Neural-network predictions for real and hypothetical materials (not calculations).

With ML-r2SCAN+D4, we obtain for a (001)-oriented MnAuSe4 surface (P2/m) a work function of 5.42 eV.

Calculations on YbZn2Sb2 (P-3m1) with ML-r2SCAN+rVV10 yield a bulk modulus of 55 GPa.

Calculations on Tl2Ca2US6 (C2/m) with ML-r2SCAN+rVV10 yield a shear modulus of 17.4 GPa.

With ML-r2SCAN, we obtain for ScZn4GaAu2O8 (Pmna) (at 300 K) an isotopically pure lattice thermal conductivity of 11.6 W/(m K).

With ML-r2SCAN, we obtain for Ce3CuSiTe7 (P6_3) (at 300 K) an isotopically pure lattice thermal conductivity of 1.09 W/(m K).

Calculations on Ba2La4Si9CN16 (Cm) with ML-r2SCAN yield a predicted band gap of 2.66 eV.

Calculations on Ge24Si17Sb24Te35 glass with ML-r2SCAN+rVV10 (remark: a learned potential made the glass) yield a density of 5.19 g/cm³.

With ML-r2SCAN, we obtain for a (103)-oriented Ti5Ru3 surface (P4/mmm) a surface energy of 2.53 J/m².

Calculations on K2HCl (Pnma) with ML-r2SCAN+rVV10 yield a mean electron effective mass of 0.81 electron masses.

With ML-r2SCAN+rVV10, we obtain for BL V2PdS6 (remark: this method failed a lab check) a work of separation of 0.368 J/m².

Calculations on a (100)-oriented BaScSi surface (P4/nmm) with an ML model of the study of adsorption in HSE06 (starting from r2SCAN's structures) yield an adsorption energy of CO by HSE06 of -2.19 eV.

Calculations on a (110)-oriented Na6PbI8 surface (Fm-3m) (from the bulk band edges) with ML-HSE06 yield an ionization potential of 6.25 eV.